Neural-network predictions for possibly hypothetical materials (not first-principles results)

Crystal  Space group  Case  Functional  Remark  Result
Ni2CaO5  No. 2  -  ML-HSE06 hybrid DFT  -  predicted band-gap energy 2.05 eV
1L PtTe2 on a Sc(0001) electrode  -  -  ML-r²SCAN+rVV10 with HSE06 band edges  this method failed a lab check  n-type barrier height 1.00 eV
ZnGeF6  No. 148  -  ML-r2SCAN meta-GGA  -  electron effective mass m* 0.53 mₑ
Ti2Ni2InAs  I-42d  -  ML-r2SCAN meta-GGA  without LO-TO splitting  ω_max(Γ) 286 cm-1
LaCuOSe(102) (P4/nmm)/AlP(100) (F-43m) heterojunction  -  -  ML-r²SCAN+rVV10 with HSE06 band edges  -  valence band offset (film relative to the substrate) 0.24 eV
GaSi46Au  No. 223  (211) face  ML-r2SCAN meta-GGA  -  surface energy σ 1.30 J/m^2
BaLaZn  No. 62  (010) face  ML-r²SCAN+rVV10  -  E_vac − E_F 2.65 eV
Ga0.4375Al0.5625P/In0.25Ga0.75As0.375P0.625 heterojunction, pseudomorphic on GaAs(001)  -  -  ML-HSE06+SOC  this method failed a lab check  valence band offset (first layer relative to the second layer) -0.38 eV
Y4ThTi2Cr8N13  No. 83  -  ML-r2SCAN meta-GGA  -  formation enthalpy -1.28 eV atom⁻¹
Na13In2  No. 2  (104) face  ML-r2SCAN meta-GGA  -  E_vac − E_F 2.81 eV
Ca(N3)2  No. 70  C_N center  ML-r²SCAN with HSE06 band edges  further charges may be stable  (0/-1) thermodynamic transition level above the valence band edge 1.89 eV
MgH2(100) (P42/mnm)/GeO2(100) (P42/mnm) heterojunction  -  -  ML-r²SCAN+rVV10 with HSE06 band edges  -  valence band offset (film relative to the substrate) 0.46 eV
Pb0.5Ca0.5TiO3/KTaO3 heterojunction, pseudomorphic on LSAT(001)  -  -  an ML model of a dielectric-dependent hybrid+SOC  this method failed a lab check  valence band offset (first layer relative to the second layer) 1.66 eV
Rb4Ir4Pt4Ge3GaZn4  No. 5  (010) face  ML-RPBE  -  CH3 adsorption energy (RPBE) 0.96 eV
Ir(001) in contact with C(111) (diamond structure)  -  -  ML-r²SCAN+rVV10 with HSE06 band edges  -  n-type barrier height 4.08 eV
YTaO4  No. 13  -  ML-r²SCAN and HSE06  -  total (electronic + ionic) dielectric constant 15.7
Zn impurity in Ir at T = 650 K  -  -  ML-r2SCAN meta-GGA  -  intergranular segregation free energy -0.31 eV
amorphous Ge0.09Si0.08As0.33Se0.1S0.4  -  -  an ML model of a learned potential  -  specific mass 3.11 g/cm³
Li7SbTe2  No. 44  (010) face  ML-r2SCAN meta-GGA  -  surface energy σ 0.35 J/m^2
RbBa3MgSc2P5  No. 1  -  ML-r2SCAN meta-GGA  -  hole mass 1.98 mₑ
Ge4Mo3N9  Pm  -  ML-r2SCAN meta-GGA  -  formation enthalpy -0.37 eV atom⁻¹
CaThN2  No. 123  -  ML-r²SCAN+rVV10  -  predicted band-gap energy 0.81 eV
YPd  Pbcm  (121) surface  ML-r2SCAN meta-GGA  -  E_vac − E_F 3.38 eV
TiO2(100) (P42/mnm)/TlAgTe(001) (Pnma) heterojunction  -  -  ML-r²SCAN+rVV10 with HSE06 band edges  -  valence band offset (film relative to the substrate) -2.82 eV